A fitted model's guesses (not calculations):

When Cr_Ga in monoclinic Ga2Se3 [Cc, No. 9] is calculated with ML-r2SCAN, against HSE06's band edges, the min(ET − EV, EC − ET) for the deepest defect level is 0.84 eV. We ran ML-r2SCAN, against HSE06's band edges on Y_Sn in chalcopyrite BeSnP2 and found that its min(ET − EV, EC − ET) for the deepest defect level is 0.273 eV.